Source of all values: a machine-learned model estimating the named method's output, not calculations or measurements. Some random noise has been added.

If ML-r2SCAN meta-GGA is used for one tin atom in place of a host Si atom at the interface of Si (110) with an overlayer of Hf (hcp) (remark: an idealized interface), the resulting energy of segregation (dopant at the optimal interface site minus dopant in the semiconductor) is about -0.5 eV.
For the NiSi/Ge (100) heterointerface hosting the Sc_i defect (remark: an idealized interface), we find the ML-r2SCAN meta-GGA solute segregation energy (energy with the dopant at its preferred interface site less that with it in the semiconductor) to be -2.45 eV.
Result for the Ni-Pd pair (Niᵢ–Pdᵢ) in zinc-blende GaP, ML-HSE06 hybrid DFT level, pairing energy (positive = bound) for neutral defects: 0.59 eV.
For a system consisting of the Ni (111)/Ta-terminated TaN (0001) (ε-TaN type) interface with a sheet density of 1.3e15 oxygen atoms per cm² (remark: not checked against measurements), the ML-r2SCAN meta-GGA work of adhesion (energy per area to part the interface into relaxed surfaces, leaving the impurity where the energy is lower) is 0.64 J/m2.
If ML-HSE06 hybrid DFT is used for substitutional P on the Ga site complexed with substitutional Zr on the Ga site in alpha-GaN, the resulting binding energy (positive if they attract) (between neutral defects) is about 0.76 eV.
Turning to the Nb (110)/Ti-terminated Mn5Si3-type Ti₅Si₃ (0001) interface with manganese at 3.5 atoms per nm² (remark: this method has passed no lab check, and failed one on pairs that react), the ML-r²SCAN+rVV10 film-substrate work of separation (including relaxation, with the impurity remaining on the surface where it is more stable) amounts to about 4.0 J/m2.
Note on the N_{As}–Nb_{i} center in CuAu-type GaInAs2 (modeled as an ordered alloy): binding energy (positive if they attract) (between neutral defects) with ML-HSE06 hybrid DFT is 1.7 eV.
Turning to the Ru (0001)/B-terminated aluminium diboride-type VB₂ (0001) interface after the addition of chlorine impurities at 9.3e14 cm⁻² (remark: this method has passed no lab check, and failed one on pairs that react), the ML-r²SCAN+rVV10 interfacial work of separation (both surfaces relaxed, impurity retained by the one that binds it more strongly) amounts to 0.4 J/m2.
Here the pair binding energy for neutral pair from neutral constituents (> 0 is attractive) for the Niᵢ-Al(Ge) associate in germanium (Ge) is given by ML-HSE06 hybrid DFT as 1.00 eV.
Entry for a vacancy with two Se and two As on neighbouring lattice sites in diamond-cubic Ge (Fd-3m): ML-HSE06 hybrid DFT full dissociation energy (cost of separating the cluster into a vacancy and individual dopants, all neutral) = 7.5 eV.
Estimated segregation energy per dopant atom for one tin atom in place of a host Si atom at the plane of contact between CaGe and Si (110) (remark: an idealized interface) (ML-r2SCAN meta-GGA): about -0.6 eV.
Result for Pt₃Sn (111) on O-terminated delafossite-type PdCoO₂ (0001) with manganese at a coverage of 1/4 ML where the two meet (remark: this method has passed no lab check, and failed one on pairs that react), ML-r²SCAN+rVV10 level, relaxed separation work (lower of the values for leaving the impurity on the film or on the substrate): 2.47 J/m2.
According to ML-r²SCAN+rVV10, the relaxed film-substrate work of separation for the Ru (0001)/rhombohedral perovskite-type LaAlO₃ (101̄0) junction incorporating 2.9 atoms/nm² of nitrogen (remark: this method failed a lab check: a work of adhesion's change between two substrates) equals 1.1 J/m2.
If you need the binding energy (positive if they attract) (between neutral defects) for Be on W's site next to interstitial Au in 2H-WSe2 (P63/mmc), ML-HSE06 hybrid DFT gives 1.83 eV.
Within ML-HSE06 hybrid DFT, the binding energy (positive if they attract) (between neutral defects) for interstitial Cl next to interstitial Fe in rutile TiO2 (P42/mnm) comes to 2.8 eV.
Checked the ML-HSE06 hybrid DFT sequential binding energy (energy with which the preformed neutral cluster holds one further neutral interstitial) for the In3V cluster in α-Ge with aluminum at an interstitial site attached and got 2.8 eV.
The dopant segregation energy (best interface site relative to the semiconductor interior, negative if the interface is preferred) for an interstitial chlorine atom at the Al/Ge (100) interface (remark: an idealized interface), according to ML-r2SCAN meta-GGA, is -2.9 eV.
This section concerns Ti on Cd's site next to interstitial Li in zinc-blende CdTe (F-43m), whose association energy for neutral defects (energy released on pairing) in ML-HSE06 hybrid DFT is 0.7 eV.
